Surrogate-model predictions for materials that may not exist.

With ML-DFT-r2SCAN, we obtain for Ra2Ag(PO4)2 (space group Pmc21, orthorhombic) a hole eff. mass of 3.7 m0.
Calculations on C2/c LaNbO4(010) on Fm-3m Cu(100) with ML-r2SCAN+rVV10 (remark: this method failed a lab check) yield a separation work of 1.06 J m⁻².
With ML-DFT-r2SCAN, we obtain for an Au2Ti6N5(02-21) slab (space group R-3m, rhombohedral) a specific surface energy of 1.56 J m⁻².
With an ML model of a learned potential, we obtain for amorphous SiO2–La2O3 (91.3 mol% SiO2, 8.7 mol% La2O3) a density of 2.84 g/cm³.